compound; symmetry; system; method; remark; ionization potential [eV]
BiS2 (001) surface; P2_1; from the bulk band edges; ML-HSE06; -; 5.3
NASICON-type NaO12P3Sn2 (01-12) surface; R-3c; from the bulk band edges; ML-r²SCAN; -; 8.7
As4Si2Sr3 (001) surface; C2/c; from the bulk band edges; ML-HSE06; -; 4.4
Bi2O7Si2 (110) surface; C2/m; from the bulk band edges; ML-HSE06; -; 6.8
Er3LaPo6 (10-1) surface; P2_1/m; from the bulk band edges; ML-HSE06; 4f levels left out; 4.8
SrFeOSe; Pnma; (112) surface, from the bulk band edges; ML-HSE06; -; 4.9
Mo2O8RbY (001) surface; P-1; from the bulk band edges; ML-HSE06; -; 6.8
BaCaMn2O6 (100) surface; Pmc2_1; from the bulk band edges; ML-HSE06; -; 6.0